Estimates for ideal, clean interfaces

ML-estimated r2SCAN+rVV10 predicts that Ba$_2$MgWO$_6$ (110) (Fm$\bar{3}$m) deposited on ZrOS (110) (P2$_1$3) has a work per unit area to separate the interface into two free surfaces of 1.65 J/m2.
ML-estimated r2SCAN+rVV10 gives RuAl (100) (Pm$\bar{3}$m) deposited on BaO (100) (Fm$\bar{3}$m) (remark: this method failed a lab check: work of separation) a work per unit area to separate the interface into two free surfaces of 1.52 J/m2.
ML-estimated r2SCAN+rVV10 predicts that VRh$_3$ (100) (Pm$\bar{3}$m) deposited on ZnCr$_2$O$_4$ (100) (Fd$\bar{3}$m) (remark: this method failed a lab check: work of separation) has a work per unit area to separate the interface into two free surfaces of 3.33 J/m2.
ML-estimated r2SCAN+rVV10 gives Pd$_{20}$Te$_7$ (11$\bar{2}$0) (R$\bar{3}$) deposited on ErAuSn (110) (F$\bar{4}$3m) (remark: this method failed a lab check: work of separation) a work per unit area to separate the interface into two free surfaces of 2.5 J/m2.
ML-estimated r2SCAN+rVV10 predicts that I-42d CuInS2(101) on P-3m1 CaMg2N2(10-11) has a work per unit area to separate the interface into two free surfaces of 0.87 J/m2.
ML-estimated r2SCAN+rVV10 predicts that Pa-3 CuS2(100) on P21/m HfTe3(001) has a work per unit area to separate the interface into two free surfaces of 0.31 J/m2.
ML-estimated r2SCAN+rVV10 predicts that Fm-3m Rb2PtCl6(110) on Fm-3m SrTe(100) has a work per unit area to separate the interface into two free surfaces of 0.29 J/m2.
ML-estimated r2SCAN+rVV10 predicts that Pm-3m MgAu(110) on Fd-3m LaRu2(111) has a work per unit area to separate the interface into two free surfaces of 2.08 J/m2.
ML-estimated r2SCAN+rVV10 predicts that CuAu (101) (P4/mmm) deposited on KBr (100) (Fm$\bar{3}$m) (remark: this method failed a lab check: work of separation) has a work per unit area to separate the interface into two free surfaces of 0.45 J/m2.
ML-estimated r2SCAN+rVV10 gives Fd-3m LaNi2(100) on Fd-3m MgSc2S4(100) (remark: this method failed a lab check: work of separation) a work per unit area to separate the interface into two free surfaces of 1.98 J/m2.
ML-estimated r2SCAN+rVV10 gives CuAu (101) on ZnF$_2$ (100) (remark: this method has passed no lab check, and failed one on pairs that react) a reversible work per unit area to separate the interface into two free surfaces of 0.43 J/m2.
ML-estimated r2SCAN+rVV10 predicts that P63/mmc LiO(0001) on Fm-3m Rb2Te(111) has a work per unit area to separate the interface into two free surfaces of 0.97 J/m2.